Estimates, from a fitted model

# ML-estimated bulk modulus [GPa]; ML-estimated heat of formation [eV/atom]; ML-estimated shear modulus [GPa]; ML-estimated highest optical phonon frequency [THz]; ML-estimated Debye temperature θ_D [kelvin]
Sn<sub>7</sub>Cu<sub>3</sub> 69 -0.07 26.5 5.09 220
Ni13Pt2 199 -0.06 83 8.57 410
Br<sub>9</sub>HgRb<sub>3</sub>Tl<sub>4</sub> 14.7 -1.21 6.5 4.78 110
EuWGe<sub>3</sub> 93 -0.39 60 8.22 260
DySn4Al8 intermetallic 68 -0.16 33.6 9.43 300
Fe<sub>0.7</sub>Ni<sub>0.3</sub>Se<sub>0.963</sub> 56 -0.39 27.2 8.11 240
SeSb3 43.8 -0.12 21.1 5.59 200
EuZnS<sub>2</sub> 57 -1.72 28.9 8.77 270
CSe2 5.8 0.55 2.85 39.5 110
hexagonal Co<sub>5</sub>Ge<sub>3</sub> [P6<sub>3</sub>/mmc] 181 -0.19 75 9.74 400
H<sub>5</sub>O<sub>7</sub> 11.3 -0.28 7.1 93.5 300
TaPd 210 -0.34 83 5.83 290
Ni4Sb7.2Sn4.8 82 -0.21 41.5 6.61 250
Zn<sub>0.95</sub>Mn<sub>0.05</sub>Se 64 -0.85 27.1 6.97 270
Li3H7Ru 31.1 -0.35 25.4 53.8 500
CoIr<sub>4</sub> 319 0.02 189 6.29 390